Within ML-r2SCAN meta-GGA, Mo-Ta-W glass (35 at.% Ta and 21 at.% W, balance Mo) (remark: a learned potential made the glass) is found to have a per-atom formation energy of 0.26 eV per atom. Si38.8Ca1.6O20.3N39.3 glass was studied in ML-r²SCAN+rVV10 (remark: a learned potential made the glass), where its per-atom formation energy equals -1.64 eV per atom. Within ML-r²SCAN+rVV10, amorphous Co53Si47 oxynitride with 23% N (remark: a learned potential made the glass) is found to have a per-atom formation energy of -2.01 eV per atom. Within ML-r²SCAN+rVV10, C-Ta-H glass (29 at.% Ta and 8 at.% H, balance C, mass density 2.462 g cm⁻³) (remark: a learned potential made the glass) is found to have a per-atom formation energy of 0.10 eV per atom. titanium gallium lanthanum zinc oxide glass (Ti0.44Ga0.26La0.15Zn0.15O1.645) was studied in ML-r²SCAN+rVV10 (remark: a learned potential made the glass), where its per-atom formation energy equals -2.89 eV per atom. amorphous Si60Al40 oxynitride with 53% N was studied in ML-r²SCAN+rVV10 (remark: a learned potential made the glass), where its per-atom formation energy equals -1.99 eV per atom. zinc indium silicon oxide glass (Zn0.74In0.14Si0.12O1.19) was studied in ML-r²SCAN+rVV10 (remark: a learned potential made the glass), where its per-atom formation energy equals -1.81 eV per atom. amorphous Sb62Zr32La6 oxide was studied in ML-r²SCAN+rVV10 (remark: a learned potential made the glass), where its per-atom formation energy equals -2.27 eV per atom. Within ML-r²SCAN+rVV10, Si-Fe-H glass (38 at.% Fe and 5 at.% H, balance Si, mass density 2.377 g cm⁻³) (remark: a learned potential made the glass) is found to have a per-atom formation energy of 0.11 eV per atom. silicon boron calcium oxide glass (Si0.71B0.24Ca0.05O1.83) was studied in ML-r²SCAN+rVV10 (remark: a learned potential made the glass), where its per-atom formation energy equals -2.90 eV per atom. Within ML-r²SCAN+rVV10, hafnium lanthanum aluminum oxide glass (Hf0.55La0.23Al0.22O1.775) (remark: a learned potential made the glass) is found to have a per-atom formation energy of -3.66 eV per atom. Within ML-r2SCAN meta-GGA, Co-N-Zn glass (20 at.% N and 18 at.% Zn, balance Co) (remark: a learned potential made the glass) is found to have a per-atom formation energy of 0.14 eV per atom. Ge-Bi-Se-In glass (33 at.% Bi, 18 at.% Se and 7 at.% In, balance Ge) was studied in ML-r²SCAN+rVV10 (remark: a learned potential made the glass), where its per-atom formation energy equals -0.01 eV per atom. amorphous Ge45Ga30Zn25 oxide was studied in ML-r²SCAN+rVV10 (remark: a learned potential made the glass), where its per-atom formation energy equals -1.78 eV per atom. Within ML-r²SCAN+rVV10, amorphous Ge29Te43Se28 (remark: a learned potential made the glass) is found to have a per-atom formation energy of -0.04 eV per atom. Within ML-r²SCAN+rVV10, Te-Ga-S glass (25 at.% Ga and 6 at.% S, balance Te) (remark: a learned potential made the glass) is found to have a per-atom formation energy of -0.17 eV per atom. amorphous Si55Ca37Zr8 oxynitride with 44% N was studied in ML-r²SCAN+rVV10 (remark: a learned potential made the glass), where its per-atom formation energy equals -2.35 eV per atom. Y28.6Zr14.1O29.8N27.5 glass was studied in ML-r²SCAN+rVV10 (remark: a learned potential made the glass), where its per-atom formation energy equals -2.73 eV per atom. Hf15.2Zr12.5Al10.2O44.7N17.4 glass was studied in ML-r²SCAN+rVV10 (remark: a learned potential made the glass), where its per-atom formation energy equals -2.98 eV per atom. Ti-Si-Ba-O glass (cation ratio Ti:Si:Ba = 87:11:2) was studied in ML-r²SCAN+rVV10 (remark: a learned potential made the glass), where its per-atom formation energy equals -3.26 eV per atom. Mo-B-Co-W glass (46 at.% B, 4 at.% Co and 4 at.% W, balance Mo) was studied in ML-r2SCAN meta-GGA (remark: a learned potential made the glass), where its per-atom formation energy equals -0.10 eV per atom. Co-Ti-Fe glass (12 at.% Ti and 7 at.% Fe, balance Co) was studied in ML-r2SCAN meta-GGA (remark: a learned potential made the glass), where its per-atom formation energy equals 0.01 eV per atom. aluminum niobium lanthanum silicon oxide glass (Al0.4Nb0.29La0.24Si0.07O1.825) was studied in ML-r²SCAN+rVV10 (remark: a learned potential made the glass), where its per-atom formation energy equals -3.25 eV per atom. Se-Te-As glass (18 at.% Te and 10 at.% As, balance Se) was studied in ML-r²SCAN+rVV10 (remark: a learned potential made the glass), where its per-atom formation energy equals 0.08 eV per atom. Within ML-r²SCAN+rVV10, magnesium lanthanum oxide glass (Mg0.73La0.27O1.135) (remark: a learned potential made the glass) is found to have a per-atom formation energy of -3.08 eV per atom. Within ML-r²SCAN+rVV10, Hf13.2Al10.7Zr10.3Si7O22.3N36.5 glass (remark: a learned potential made the glass) is found to have a per-atom formation energy of -2.21 eV per atom. Within ML-r²SCAN+rVV10, amorphous Fe41H32Cu27 at 2.441 g/cm³ (remark: a learned potential made the glass) is found to have a per-atom formation energy of 0.30 eV per atom. Within ML-r²SCAN+rVV10, amorphous Hf48Lu21La19Nb12 oxide (remark: a learned potential made the glass) is found to have a per-atom formation energy of -3.66 eV per atom. Within ML-r²SCAN+rVV10, titanium silicon aluminum oxide glass (Ti0.55Si0.24Al0.21O1.895) (remark: a learned potential made the glass) is found to have a per-atom formation energy of -3.18 eV per atom. Nb-Hf glass (28 at.% Hf, balance Nb) was studied in ML-r2SCAN meta-GGA (remark: a learned potential made the glass), where its per-atom formation energy equals 0.13 eV per atom. Within ML-r²SCAN+rVV10, hafnium silicon magnesium oxide glass (Hf0.54Si0.38Mg0.08O1.92) (remark: a learned potential made the glass) is found to have a per-atom formation energy of -3.36 eV per atom. boron zinc silicon oxide glass (B0.47Zn0.43Si0.1O1.335) was studied in ML-r²SCAN+rVV10 (remark: a learned potential made the glass), where its per-atom formation energy equals -2.24 eV per atom.